Estimates for ideal, clean interfaces

Formula & Method & Remark & Work of separation [J/m2] \\
\hline
I4/mcm Ta2Ni(110) on F-43m InP(111)A & ML-r2SCAN+rVV10 & this method failed a lab check: work of separation & 3.27 \\
SRO(010)/rhodium monotelluride (10-10) & ML-r2SCAN+rVV10 & - & 0.83 \\
TaMoN(001)/boron arsenide (100) & ML-r2SCAN+rVV10 & this method failed a lab check: work of separation & 1.56 \\
Pt3Si(11-1)/BaAgSb(0001) & ML-r2SCAN+rVV10 & this method failed a lab check: work of separation & 1.08 \\
SrTl(111)/gallium phosphate (0001) & ML-r2SCAN+rVV10 & this method failed a lab check: work of separation & 2.67 \\
YCu5(10-10)/hafnium oxide (010) (Pbca) & ML-r2SCAN+rVV10 & this method failed a lab check: work of separation & 1.93 \\
scandium monogermanide (010)/sodium pentasulfide (011) & ML-r2SCAN+rVV10 & this method failed a lab check: work of separation & 1.84 \\
Fm-3m Ac(100) on Fm-3m Co2FeGa(100) & ML-r2SCAN+rVV10 & - & 2.95 \\
R-3m Ba3As2O8(0001) on P42/mnm SnO2(101) & ML-r2SCAN+rVV10 & - & 0.61 \\
P4/nmm InBi(102) on Fd-3m C(110) & ML-r2SCAN+rVV10 & this method failed a lab check: work of separation & 1.56 \\
SrCaSi(001)/distrontium silicide (001) & ML-r2SCAN+rVV10 & - & 1.48 \\
Ir2Si(001)/iron monostannide (20-21) & ML-r2SCAN+rVV10 & - & 2.7 \\
potassium(110)/yttrium oxide (110) & ML-r2SCAN+rVV10 & this method failed a lab check: work of separation & 0.48 \\
Im-3m Mo(100) on R-3m PtCoO2(0001) & ML-r2SCAN+rVV10 & - & 6.35 \\
YZn(100)/InGaP2(001) [zincblende (100)] & ML-r2SCAN+rVV10 & this method failed a lab check: work of separation & 2.72 \\
palladium disulfide (001)/dysprosium chloride (001) & ML-r2SCAN+rVV10 & - & 0.18 \\
P63/mmc Ti2AlN(0001) on P213 PtAl(111) & ML-r2SCAN+rVV10 & - & 4.59 \\
molybdenum(100)/bismuth iridate (100) & ML-r2SCAN+rVV10 & - & 3.94 \\
iridium(001) bonded to B-type pentoxide-type niobium pentoxide (111) & ML-r2SCAN+rVV10 & this method failed a lab check: a work of adhesion's change between two substrates & 1.47 \\
rhombohedral molybdenum disulfide (0001)/gallium phosphate (10-10) & ML-r2SCAN+rVV10 & - & 0.18 \\
ceria(110)/NdRhO3(100) & ML-r2SCAN+rVV10 & - & 1.85 \\
CuPd(110) on PtSi(011) (MnP structure) & ML-r2SCAN+rVV10 & this method has passed no lab check, and failed one on pairs that react & 3.16 \\
Fm-3m Rh2P(110) on P63/mmc Re(10-11) & ML-r2SCAN+rVV10 & - & 4.64 \\
palladium diantimonide (100)/arsenic(0001) & ML-r2SCAN+rVV10 & - & 0.44 \\